At the ML-r2SCAN+rVV10 level, CoSn2(101) on BaS(100), fit 2 (remark: this method failed a lab check) shows a work of separation of 0.55 J/m².